# Surrogate-model predictions for known or invented materials (not simulated directly)

Ag₅Al₂O₄ (P-3m1), (0001) slab by ML-r2SCAN meta-GGA => surface energy 0.90 J/m²
CaO₃Tc (P-1), interstitial iodine (Iᵢ), in the growth limit that most favours this defect by ML-r2SCAN with HSE06 band edges (remark: further charges may be stable) => formation energy with Fermi level in mid gap 6.43 eV